{"compound": "1L-InSe/Tl(0001) interface", "method": "ML-r²SCAN+rVV10 with HSE06 band edges", "remark": "this method failed a lab check", "electron barrier height [eV]": 0.04}
{"compound": "monolayer ZrNCl on TiC(100)", "method": "ML-r²SCAN+rVV10 with HSE06 band edges", "remark": "this method failed a lab check", "electron barrier height [eV]": 0.20}
{"compound": "1L-SnSe/Cd(10-10) interface", "method": "ML-r²SCAN+rVV10 with HSE06 band edges", "remark": "this method failed a lab check", "electron barrier height [eV]": 0.65}
{"compound": "1L-h-BN/Cu3Au(111) interface", "method": "ML-r²SCAN+rVV10 with HSE06 band edges", "remark": "this method failed a lab check", "electron barrier height [eV]": 3.27}
{"compound": "1L-Bi2Se3/Sb(0001) interface", "method": "ML-r²SCAN+rVV10 with HSE06 band edges", "remark": "this method failed a lab check", "electron barrier height [eV]": -0.72}
{"compound": "1L-WSSe (S side down)/Rh(110) interface", "method": "ML-r²SCAN+rVV10 with HSE06 band edges", "remark": "this method failed a lab check", "electron barrier height [eV]": 0.77}
{"compound": "1L-MoSSe (S side down)/Tl(0001) interface", "method": "ML-r²SCAN+rVV10 with HSE06 band edges", "remark": "this method failed a lab check", "electron barrier height [eV]": 0.17}
{"compound": "1L-PtS2/Al(110) interface", "method": "ML-r²SCAN+rVV10 with HSE06 band edges", "remark": "this method failed a lab check", "electron barrier height [eV]": 0.97}
{"compound": "1L-GaS/Mo(111) interface", "method": "ML-r²SCAN+rVV10 with HSE06 band edges", "remark": "this method failed a lab check", "electron barrier height [eV]": 1.00}
{"compound": "1L-WSSe (Se side down)/Cu3Au(111) interface", "method": "ML-r²SCAN+rVV10 with HSE06 band edges", "remark": "this method failed a lab check", "electron barrier height [eV]": 0.91}
{"compound": "1L-WSe2/NbS2 interface", "method": "ML-r²SCAN+rVV10 with HSE06 band edges", "remark": "this method failed a lab check", "electron barrier height [eV]": 1.92}
{"compound": "monolayer TiS3 on ZrSiSe", "method": "ML-r²SCAN+rVV10 with HSE06 band edges", "remark": "this method failed a lab check", "electron barrier height [eV]": 0.35}
{"compound": "1L-BiOBr/Cu3Au(111) interface", "method": "ML-r²SCAN+rVV10 with HSE06 band edges", "remark": "this method failed a lab check", "electron barrier height [eV]": -0.33}
{"compound": "1L-SnSe2/Ru(10-11) interface", "method": "ML-r²SCAN+rVV10 with HSE06 band edges", "remark": "this method failed a lab check", "electron barrier height [eV]": 0.37}
{"compound": "monolayer MoS2 on Cu(110)", "method": "ML-r²SCAN+rVV10 with HSE06 band edges", "remark": "this method failed a lab check", "electron barrier height [eV]": 0.49}
{"compound": "1L-h-BN/In(101) interface", "method": "ML-r²SCAN+rVV10 with HSE06 band edges", "remark": "this method failed a lab check", "electron barrier height [eV]": 2.52}
{"compound": "monolayer GaTe on Sc(0001)", "method": "ML-r²SCAN+rVV10 with HSE06 band edges", "remark": "this method failed a lab check", "electron barrier height [eV]": 0.90}
{"compound": "1L-arsenene/Bi(0001) interface", "method": "ML-r²SCAN+rVV10 with HSE06 band edges", "remark": "this method failed a lab check", "electron barrier height [eV]": 0.52}
{"compound": "1L-WSSe (Se side down)/TaN(110) interface", "method": "ML-r²SCAN+rVV10 with HSE06 band edges", "remark": "this method failed a lab check", "electron barrier height [eV]": 0.63}
{"compound": "monolayer arsenene on Os(0001)", "method": "ML-r²SCAN+rVV10 with HSE06 band edges", "remark": "this method failed a lab check", "electron barrier height [eV]": 0.86}
{"compound": "monolayer WSi2N4 on PdTe2", "method": "ML-r²SCAN+rVV10 with HSE06 band edges", "remark": "this method failed a lab check", "electron barrier height [eV]": 1.73}
{"compound": "1L-InSe/Pd(110) interface", "method": "ML-r²SCAN+rVV10 with HSE06 band edges", "remark": "this method failed a lab check", "electron barrier height [eV]": 0.66}
{"compound": "1L-MoSSe (S side down)/HfTe2 interface", "method": "ML-r²SCAN+rVV10 with HSE06 band edges", "remark": "this method failed a lab check", "electron barrier height [eV]": 0.50}
{"compound": "monolayer MoS2 on Cu(111)", "method": "ML-r²SCAN+rVV10 with HSE06 band edges", "remark": "this method failed a lab check", "electron barrier height [eV]": 0.50}
{"compound": "monolayer SnS on Sb(0001)", "method": "ML-r²SCAN+rVV10 with HSE06 band edges", "remark": "this method failed a lab check", "electron barrier height [eV]": 1.09}
{"compound": "1L-GeSe/TiSe2 interface", "method": "ML-r²SCAN+rVV10 with HSE06 band edges", "remark": "this method failed a lab check", "electron barrier height [eV]": 1.80}
{"compound": "1L-MoSi2N4/Cu(111) interface", "method": "ML-r²SCAN+rVV10 with HSE06 band edges", "remark": "this method failed a lab check", "electron barrier height [eV]": 0.60}
{"compound": "1L-BiOBr/TaS2 interface", "method": "ML-r²SCAN+rVV10 with HSE06 band edges", "remark": "this method failed a lab check", "electron barrier height [eV]": 1.23}
{"compound": "1L-α-In2Se3 (octahedral In down)/NiTe2 interface", "method": "ML-r²SCAN+rVV10 with HSE06 band edges", "remark": "this method failed a lab check", "electron barrier height [eV]": -0.33}
{"compound": "1L-MoSSe (S side down)/Y(0001) interface", "method": "ML-r²SCAN+rVV10 with HSE06 band edges", "remark": "this method failed a lab check", "electron barrier height [eV]": 0.57}
{"compound": "1L-Sb2Te3/MoSi2(110) interface", "method": "ML-r²SCAN+rVV10 with HSE06 band edges", "remark": "this method failed a lab check", "electron barrier height [eV]": -0.24}
{"compound": "1L-SnO/CoSi2(110) interface", "method": "ML-r²SCAN+rVV10 with HSE06 band edges", "remark": "this method failed a lab check", "electron barrier height [eV]": 1.59}